Estimates, from a fitted model

# ML-estimated bulk modulus [gigapascals]; ML-estimated average atomic volume [Å³ per atom]; ML-estimated T_m [kelvin]
SmAl2SeF7: 69 14.91 1225
BaLu2Al2S7: 50 23.2 1583
FePtCoRu: 220 13.20 1642
AlVO4: 120 11.49 1476
Na4ZnSn2: 23 27.9 737
TaNbFe2O8: 200 11.20 1813
Ca2O: 41 24.9 1619
RhF: 120 12.94 1220